Machine-learning estimates, not calculations

estimated r2SCAN+rVV10 predicts that dizirconium silicide (211) on nickel subsulfide (10-11) has a work of separation of 2.71 J/m². estimated r2SCAN+rVV10 predicts that tantalum diboride (10-12) on silver(100) has a work of separation of 2.5 J/m². estimated r2SCAN+rVV10 predicts that copper gallium oxide (01-12) on SrBiO3(010) has a work of separation of 1.52 J/m². estimated r2SCAN+rVV10 gives technetium(0001) on CuAu(101) a work of separation of 3.76 J/m². estimated r2SCAN+rVV10 gives Rh(111) on TaN-ended Ta2N(−12−11) (ε-Fe2N structure) (remark: this method has passed no lab check, and failed one on pairs that react) a work of separation of 5.18 J/m². estimated r2SCAN+rVV10 predicts that Co2FeAl(110) on BiTi8O7(010) has a work of separation of 2.66 J/m². estimated r2SCAN+rVV10 gives BaPd(010) on gold(110) a work of separation of 1.93 J/m². estimated r2SCAN+rVV10 gives P63mc AlN(10-10) on I4/mmm Rb2CaH4(001) a work of separation of 0.62 J/m². estimated r2SCAN+rVV10 gives tantalum hemicarbide (10-10) on silicon diselenide (110) (remark: this method failed a lab check: work of separation) a work of separation of 1.87 J/m². estimated r2SCAN+rVV10 predicts that KNdTe2(10-14) on boron phosphide (110) has a work of separation of 0.78 J/m². estimated r2SCAN+rVV10 gives pentatitanium trisilicide (10-11) on terbium(10-10) a work of separation of 2.82 J/m². estimated r2SCAN+rVV10 gives yttrium fluorosulfide (0001) on palladium(II) selenide (100) a work of separation of 0.39 J/m². estimated r2SCAN+rVV10 gives Pt3Ge(101) on barium metasilicate (001) (remark: this method failed a lab check: work of separation) a work of separation of 1.19 J/m². estimated r2SCAN+rVV10 predicts that Zr3Te(110) on hexagonal niobium nitride (10-10) has a work of separation of 3.78 J/m². estimated r2SCAN+rVV10 gives P63/mmc YCuO2(11-22) on F-43m AlSb(100) a work of separation of 1.61 J/m². estimated r2SCAN+rVV10 gives Sc5Si3(10-10) on phosphorus(010) (remark: this method failed a lab check: work of separation) a work of separation of 2.1 J/m².